1. CaAlCrO₄ (space group Pnma, No. 62), (210)-oriented surface, from the bulk band edges: ML-HSE06 E_vac − E_VBM 6.32 eV
2. CoAuSe2 (space group R-3m), (01-111) surface, from the bulk band edges: ML-HSE06 E_vac − E_VBM 5.56 eV
3. BiInO₃ (space group Pnma, No. 62), (001)-oriented surface, from the bulk band edges: ML-HSE06 E_vac − E_VBM 6.04 eV
4. Y₂MgWO₆ (space group P2₁/c, No. 14), (111)-oriented surface, from the bulk band edges: ML-r2SCAN+U E_vac − E_VBM 4.37 eV
5. GeS₄ (space group C2, No. 5), (201)-oriented surface, from the bulk band edges: ML-r2SCAN+rVV10 E_vac − E_VBM 6.01 eV
6. FeZrWO₆ (space group P4₂nm, No. 102), (110)-oriented surface, from the bulk band edges: ML-r2SCAN+U E_vac − E_VBM 6.03 eV
7. BaCuAgSb₂O₈ (space group P-1, No. 2), (010)-oriented surface, from the bulk band edges: ML-HSE06 E_vac − E_VBM 6.55 eV
8. Li₂MnGeO₄ (space group Pmn2₁, No. 31), (120)-oriented surface, from the bulk band edges: ML-r2SCAN+U E_vac − E_VBM 5.18 eV
9. K₂ThMo₃O₁₂ (space group C2/c, No. 15), (100)-oriented surface, from the bulk band edges: ML-HSE06 E_vac − E_VBM 7.48 eV
10. AuSiTeO₆ (space group C2/c, No. 15), (010)-oriented surface, from the bulk band edges: ML-HSE06 E_vac − E_VBM 7.73 eV
11. CaGaCrO4 (space group Imma), (013) surface, from the bulk band edges: ML-HSE06 E_vac − E_VBM 5.57 eV
12. VO(AsO₄) (space group P2₁/c, No. 14), (010)-oriented surface, from the bulk band edges: ML-HSE06 E_vac − E_VBM 9.51 eV
13. Ga₂Se₃ (space group P6₁, No. 169), (11-20)-oriented surface, from the bulk band edges: ML-r2SCAN E_vac − E_VBM 5.86 eV
14. Nb2NiAg9Cl6F15 (space group P-1), (01-1) surface, from the bulk band edges: ML-r2SCAN+rVV10 E_vac − E_VBM 6.58 eV
15. Rb₂TiO₄ (space group Pnma, No. 62), (101)-oriented surface, from the bulk band edges: ML-HSE06 E_vac − E_VBM 5.72 eV
16. Ge₅Te₄S (space group Imm2, No. 44), (031)-oriented surface, from the bulk band edges: ML-HSE06 E_vac − E_VBM 4.46 eV
17. CrPN₂ (space group I-42d, No. 122), (103)-oriented surface, from the bulk band edges: ML-HSE06 E_vac − E_VBM 5.63 eV
18. MgMo₂O₆ (space group C2/m, No. 12), (110)-oriented surface, from the bulk band edges: ML-r2SCAN+U E_vac − E_VBM 6.17 eV
19. BaZn₂SiTe₄ (space group I222, No. 23), (001)-oriented surface, from the bulk band edges: ML-HSE06 E_vac − E_VBM 4.68 eV
20. Ca₃Al₂N₄ (space group Pnna, No. 52), (010)-oriented surface, from the bulk band edges: ML-HSE06 E_vac − E_VBM 3.17 eV
21. Fe2O3 (space group R-3c), (01-12) surface, from the bulk band edges: ML-r2SCAN E_vac − E_VBM 6.13 eV
22. LaSbO₄ (space group I4₁/amd, No. 141), (110)-oriented surface, from the bulk band edges: ML-HSE06 E_vac − E_VBM 8.40 eV
23. Ba2MgMoO6 (space group C2/c), (001) surface, from the bulk band edges: ML-r2SCAN E_vac − E_VBM 4.57 eV
24. RbNaCoMnSe₃ (space group P2₁/c, No. 14), (001)-oriented surface, from the bulk band edges: ML-HSE06 E_vac − E_VBM 4.22 eV
25. BaCr₂O₆ (space group Cmcm, No. 63), (011)-oriented surface, from the bulk band edges: ML-r2SCAN+U E_vac − E_VBM 6.60 eV
26. MnFeCo₂F₉ (space group P4₂/mnm, No. 136), (110)-oriented surface, from the bulk band edges: ML-r2SCAN+U E_vac − E_VBM 6.51 eV
27. GaAlSeS (space group R3m), (0001) surface, from the bulk band edges: ML-HSE06 E_vac − E_VBM 5.84 eV
28. Ca3Te2S (space group C2/c), (110) surface, from the bulk band edges: ML-HSE06 E_vac − E_VBM 5.16 eV
29. AgCo2O4 (space group Pbcm), (101) surface, from the bulk band edges: ML-r2SCAN+U E_vac − E_VBM 5.69 eV
30. Sr2SnTe2S2 (space group P21/m), (010) surface, from the bulk band edges: ML-r2SCAN+rVV10 E_vac − E_VBM 4.90 eV
31. Cd2ZnSe3 (space group Imm2), (001) surface, from the bulk band edges: ML-HSE06 E_vac − E_VBM 5.97 eV
32. FeSeO₄ (space group Cmcm, No. 63), (112)-oriented surface, from the bulk band edges: ML-r2SCAN+U E_vac − E_VBM 6.73 eV